Output of a DFT surrogate for known or invented materials

Task: estimate the ML-r²SCAN+rVV10 with HSE06 band edges result for a substitutional oxygen impurity at the selenium site (O_Se) in Sc₂GeSe₄ [Fd3̄m, No. 227] (remark: further charges may be stable).
Answer: (0/-) CTL above the VBM 1.24 eV